Estimated by a model fitted to DFT

CaHCl(001) on top of CaS(100) by ML-predicted r2SCAN+rVV10 → W_sep 0.21 J m⁻²